Machine-learning estimates, not calculations

C (0001) [P63/mmc] deposited on HfO2 (101) [P42/nmc] by estimated r2SCAN+rVV10 (remark: this method failed a lab check: work of separation) => work of separation W_sep 0.37 J m-2
CsAu (110) [Pm-3m] deposited on NiO (100) [Fm-3m] by estimated r2SCAN+rVV10 => work of separation W_sep 0.6 J m-2
PtSi (011) [Pnma] deposited on CoPt (100) [P4/mmm] by estimated r2SCAN+rVV10 => work of separation W_sep 3.43 J m-2
Co2Si (101) [Pnma] deposited on PdTe (0001) [P63/mmc] by estimated r2SCAN+rVV10 => work of separation W_sep 3.27 J m-2
SrGa4O7 (100) [C2/c] deposited on BeSiN2 (100) [Pna21] by estimated r2SCAN+rVV10 => work of separation W_sep 2.95 J m-2
PdTe (10-10) [P63/mmc] deposited on MgAg (100) [Pm-3m] by estimated r2SCAN+rVV10 => work of separation W_sep 1.49 J m-2
FePt (101) [P4/mmm] deposited on MoTe2 (0001) [P63/mmc] by estimated r2SCAN+rVV10 (remark: this method failed a lab check: work of separation) => work of separation W_sep 1.1 J m-2
TaSe3 (001) [P21/m] deposited on HoRh (100) [Pm-3m] by estimated r2SCAN+rVV10 => work of separation W_sep 2.57 J m-2
Cr3C2 (101) [Pnma] deposited on PtSb (10-10) [P63/mmc] by estimated r2SCAN+rVV10 => work of separation W_sep 2.01 J m-2
Hf2Si (211) [I4/mcm] deposited on CuAu (110) [P4/mmm] by estimated r2SCAN+rVV10 => work of separation W_sep 3.69 J m-2
ZnAl2O4 (100) [Fd-3m] deposited on GaP (100) [F-43m] by estimated r2SCAN+rVV10 => work of separation W_sep 2.43 J m-2
Fe (110) [Im-3m] deposited on RbSmO2 (0001) [R-3m] by estimated r2SCAN+rVV10 (remark: this method failed a lab check: work of separation) => work of separation W_sep 0.47 J m-2
Bi2Ru2O7 (110) [Fd-3m] deposited on TiAl (101) [P4/mmm] by estimated r2SCAN+rVV10 => work of separation W_sep 4.42 J m-2
SrH2 (001) [Pnma] deposited on Cu3PSe4 (010) [Pmn21] by estimated r2SCAN+rVV10 => work of separation W_sep 1.14 J m-2
MgCu2 (100) [Fd-3m] deposited on Nb2C (100) [Pnma] by estimated r2SCAN+rVV10 => work of separation W_sep 3.39 J m-2
I4/mcm Zr2Ni(101) on P63/mmc Pm(0001) by estimated r2SCAN+rVV10 => work of separation W_sep 2.75 J m-2
P63/mmc MoSe2(0001) on Fm-3m NaCl(110) by estimated r2SCAN+rVV10 => work of separation W_sep 0.24 J m-2
Ca (111)/TiSi2 (010) (C49 structure) by estimated r2SCAN+rVV10 (remark: this method has passed no lab check, and failed one on pairs that react) => work of separation W_sep 2.02 J m-2
Pd3S (001) [Cmcm] deposited on NdPt2 (100) [Fd-3m] by estimated r2SCAN+rVV10 => work of separation W_sep 3.09 J m-2
UO3 (110) [Pm-3m] deposited on Sb2Se3 (101) [Pnma] by estimated r2SCAN+rVV10 => work of separation W_sep 0.35 J m-2
YAg (100) [Pm-3m] deposited on Ta2B (001) [I4/mcm] by estimated r2SCAN+rVV10 => work of separation W_sep 3.38 J m-2
Pbcn W2C(101) on I4/mmm Ba2PbO4(112) by estimated r2SCAN+rVV10 (remark: this method failed a lab check: work of separation) => work of separation W_sep 3.57 J m-2
PtCoO2 (11-20) [R-3m] deposited on LaSn3 (111) [Pm-3m] by estimated r2SCAN+rVV10 => work of separation W_sep 2.41 J m-2
ZrTe2 (0001) [P-3m1] deposited on ZrO2 (111) [Fm-3m] by estimated r2SCAN+rVV10 (remark: this method failed a lab check: work of separation) => work of separation W_sep 0.28 J m-2